These calculated values have been blurred a little, so none is exact

## monoclinic HfO2, complex of C at a site normally held by O and the W-on-Hf substitution at nearest-neighbour separation
approximate HSE06 results
remark: the host may rearrange around C_O–W_Hf(+7); C_O–W_Hf(+7) may not be converged; C_O–W_Hf can rearrange into a lower defect
binding energy of the +7 complex: -1.11 eV